Estimated by a model fitted to DFT

With ML-estimated HSE06, we obtain for Zn at a Ge site beside an Au_Ge substitution in alpha-Ge (remark: shallow levels aren't counted) an energy of the 0/-1 transition above the valence band top of 0.13 eV.

Calculations on C replacing a Hf atom next to P at a Hf site in monoclinic HfO2 with ML-predicted HSE06 (remark: shallow levels aren't counted) yield a +4/+3 thermodynamic level (from VBM) of 0.09 eV.

Calculations on bromine migration by the interstitial mechanism in YF3 (Pnma) (orthorhombic, charge +1) with surrogate r2SCAN yield a migration enthalpy of 0.89 eV.

Calculations on interstitially diffusing Ge carrying total charge +4 in CaF2 (Fm-3m) (fluorite-type) with ML-predicted r2SCAN yield a long-range migration barrier of 2.32 eV.

With estimated HSE06, we obtain for the Ba_Ge-C_O complex in hexagonal GeO2 a charge-conserving binding energy for Ba_Ge(-2) + C_O(0) → Ba_Ge–C_O(-2) of 0.34 eV.

Calculations on N substituting for O paired with Sc replacing a Si atom in alpha-quartz SiO2 with surrogate HSE06 (remark: shallow levels aren't counted) yield a depth of the +1/0 level below the CBM of 6.05 eV.

Calculations on a complex of B substituting for C and a Na interstitial in cubic diamond (C) with estimated HSE06 yield a binding energy (positive if they attract) (between neutral defects) of 6.55 eV.

With surrogate HSE06, we obtain for the Ga_Al-Na_Al pair in wurtzite AlN (remark: shallow levels aren't counted) a (+1/0) level measured from the valence band maximum of 0.48 eV.

With ML-predicted HSE06, we obtain for the 1NN complex of Mg substituting for Ga with a single Re atom replacing In in InGaZnO4 (P2/m) (an ordered alloy) (remark: shallow levels aren't counted) a transition level above valence band (+2/+1) of 2.04 eV.

Calculations on interstitial N next to interstitial vanadium (V, which isn't a vacancy) in wurtzite GaN (P63mc) with estimated hybrid DFT (HSE06) yield a binding energy (positive if they attract) (N_i(0) + vanadium_i(+1) → N_i–vanadium_i(+1)) of 2.24 eV.

Calculations on Ca migration by the interstitial mechanism in GaP (F-43m) (zinc-blende, charge +2) with ML-predicted r2SCAN yield a migration barrier of 1.5 eV.

With ML-HSE06, we obtain for the Na_i-Si_i complex in silicon a binding energy (positive if they attract) (Na_i(+1) + Si_i(-1) → Na_i–Si_i(0)) of 1.01 eV.

With ML-predicted HSE06, we obtain for the nearest-neighbour configuration of an interstitial Li atom and Ta on the Ga sublattice in β-Ga2O3 (C2/m) a binding energy (positive if they attract) (Ta_Ga(0) + Li_i(+1) → Ta_Ga–Li_i(+1)) of 0.12 eV.

Calculations on the Ge_Si-Sr_Si complex in zircon, ZrSiO4 with surrogate HSE06 (remark: shallow levels aren't counted) yield a transition level above valence band (+1/0) of 1.01 eV.

With ML-estimated HSE06, we obtain for a single F atom replacing O as a nearest neighbour of a single Ga atom replacing La in hexagonal La2O3 (P-3m1) (remark: shallow levels aren't counted) a transition level above valence band (-1/-2) of 5.2 eV.

With ML-predicted HSE06, we obtain for Se in place of one S atom next to Zr in place of one W atom in 2H-WS2 (P63/mmc) (remark: shallow levels aren't counted) a 0/-1 thermodynamic level (from VBM) of 0.17 eV.

Calculations on As on Cu's site next to Zr on Cu's site in cuprite (Cu2O) with ML-predicted HSE06 yield a binding energy (positive if they attract) (As_Cu(0) + Zr_Cu(+1) → As_Cu–Zr_Cu(+1)) of 0.47 eV.

Calculations on Mo on interstitial sites in charge state +4 in SnO2 (P42/mnm) (rutile) with estimated r2SCAN yield a long-range migration barrier of 1.41 eV.

Calculations on Ca on Ga's site next to Ga on As's site in ZB GaAs with surrogate HSE06 yield a binding energy with pair and constituents neutral of 0.92 eV.

With surrogate HSE06, we obtain for substitutional Sn on the C site and an extra F atom between lattice sites on neighbouring sites in 4H-SiC (remark: shallow levels aren't counted) a +3/+2 thermodynamic level (from VBM) of 0.14 eV.

With surrogate HSE06, we obtain for Cl at an O site paired with Sr at a Zn site in wurtzite ZnO a binding energy (positive if they attract) (Fermi level at the conduction band's bottom) of -0.06 eV.

Calculations on one C atom in place of a host O atom and one Ta atom in place of a host Y atom on neighbouring sites in bixbyite Y2O3 with ML-HSE06 yield an association energy for C_O(+1) + Ta_Y(+2) → C_O–Ta_Y(+3) of 0.59 eV.

Calculations on a complex of B on the Mg site and a vanadium interstitial in B1 MgO with ML-predicted HSE06 yield a pair binding energy for neutral pair from neutral constituents (positive means attraction) of 3 eV.

Calculations on the V_O-Cr_i pair in theta-Al2O3 with ML-HSE06 (remark: shallow levels aren't counted) yield a ε(+3/+2) referenced to the valence band edge of 2.18 eV.